ML estimates for possibly hypothetical materials (not first-principles results):

We ran ML-r2SCAN+rVV10 on two-layer TiVSe4 (remark: this method failed a lab check) and found that its work of separation is 0.349 J/m².

When melt-quenched amorphous Ga57As30Sn13 is calculated with ML-r2SCAN+D3 (remark: a learned potential made the glass), the formation energy is -0.34 eV/atom.

When Ta2AlC in contact with Si(111) is calculated with ML-r2SCAN with HSE06 band edges (remark: this method failed a lab check), the electron barrier is 0.32 eV.

We ran ML-r2SCAN+rVV10 on an Y4TiF16(101) slab (P-1) and found that its surface energy is 0.63 J/m².

When a Cr2WO6(110) slab (P42/mnm) is calculated with an ML model of the study of adsorption in HSE06 (starting from r2SCAN+rVV10's structures), the adsorption energy of CO by HSE06 is -0.76 eV.

When glassy Ge0.73Sr0.22Ti0.05O1.43N0.23 is calculated with an ML model of a learned potential, the density is 3.94 g/cm³.

When Sn2Mn3Al (P63/mmc) is calculated with ML-r2SCAN meta-GGA, the plasma frequency is 3.03 eV.

We ran ML-r2SCAN+rVV10 on amorphous Si55Mg45 oxynitride with 45% N (remark: a learned potential made the glass) and found that its Young's modulus is 149 GPa.

When Ag3Fe(PO4)2 (P21/c) is calculated with ML-HSE06 hybrid DFT, the electronic permittivity is 3.76.

We ran ML-r2SCAN meta-GGA on Sr2Ca3Zn5Te10 (Pmmm) and found that its static dielectric constant is 15.4.

We ran ML-r2SCAN+rVV10 on Si3Sb2Te3 (P1) and found that its predicted band gap is 0.61 eV.

When the GaAs1−xSbx (x = 0.3125)/In0.875Al0.125As0.1875P0.8125 interface, coherently strained to (001)-oriented InP is calculated with ML-HSE06 + SOC (remark: this method failed a lab check), the electron barrier from the first layer into the second is 0.08 eV.